Surrogate-model predictions

1. w-AlN, complex of a Mg atom occupying an Al site and an Al interstitial: ML-estimated HSE06 reaction energy gain for Mg_Al(-1) + Al_i(+1) → Mg_Al–Al_i(0) 0.93 eV